Machine-learning estimates, not calculations

{"formula": "3C-SiC", "case": "In_C–Fe_i", "xc": "estimated HSE06", "binding energy Eb (In_C^{-1} + Fe_i^{+1} → (In_C–Fe_i)^{0}, > 0 is attractive) [eV]": 1.02}
{"formula": "beta-Ga2O3", "sg": "C2/m", "case": "Al on Ga's site next to Fe on Ga's site", "xc": "estimated HSE06", "binding energy Eb (Al_Ga^{0} + Fe_Ga^{0} → (Al_Ga–Fe_Ga)^{0}, > 0 is attractive) [eV]": 0}
{"formula": "wurtzite AlN", "sg": "P63mc", "case": "Ca_Al–La_Al", "xc": "ML-HSE06", "binding energy Eb (Ca_Al^{0} + La_Al^{0} → (Ca_Al–La_Al)^{0}, > 0 is attractive) [eV]": 0.2}
{"formula": "monoclinic HfO2", "sg": "P21/c", "case": "S_O–Co_i", "xc": "ML-HSE06", "binding energy Eb (S_O^{+6} + Co_i^{+2} → (S_O–Co_i)^{+8}, > 0 is attractive) [eV]": -2.19}
{"formula": "diamond cubic Si", "sg": "Fd-3m", "case": "interstitial Mn next to interstitial Na", "xc": "estimated HSE06", "binding energy Eb (Mn_i^{0} + Na_i^{+1} → (Mn_i–Na_i)^{+1}, > 0 is attractive) [eV]": 0.26}
{"formula": "alpha-quartz SiO2", "sg": "P3221", "case": "Ga_Si–Na_Si", "xc": "ML-predicted HSE06", "binding energy Eb (Ga_Si^{-1} + Na_Si^{0} → (Ga_Si–Na_Si)^{-1}, > 0 is attractive) [eV]": 1.29}
{"formula": "zincblende GaAs", "sg": "F-43m", "case": "Sc_Ga–Si_Ga", "xc": "ML-HSE06", "binding energy Eb (Sc_Ga^{0} + Si_Ga^{+1} → (Sc_Ga–Si_Ga)^{+1}, > 0 is attractive) [eV]": 0.03}
{"formula": "diamond (C)", "case": "C_i–Cr_i", "xc": "ML-predicted HSE06", "binding energy Eb (Fermi energy at the valence band edge, > 0 is attractive) [eV]": 2.44}
{"formula": "monoclinic ZrO2", "sg": "P21/c", "case": "Ag_Zr–Re_Zr", "xc": "ML-HSE06", "binding energy Eb (neutral defects, > 0 is attractive) [eV]": 6.14}